Surrogate-model predictions

We ran ML-predicted HSE06 on the C interstitial immediately neighbouring Si at a site normally held by Hf in polar orthorhombic HfO2 and found that its reaction energy gain for Si_Hf(-1) + C_i(-2) → Si_Hf–C_i(-3) is 1.18 eV.

When the Au_C-P_C pair in 4H-SiC is calculated with ML-estimated HSE06, the binding energy when E_F lies at mid-gap is 0.58 eV.